{"compound": "RaVSiPO8", "space_group": "C2/m", "system": "Si self-interstitial, in the growth that favours it most", "method": "ML-r²SCAN with HSE06 band edges", "remark": "further charges may be stable", "E_form (E_F at midgap) [eV]": 3.42}
{"compound": "AlBiO2Se", "space_group": "I4mm", "system": "(110) surface", "method": "ML-r²SCAN+rVV10", "surface energy per unit area [J/m²]": 1.00}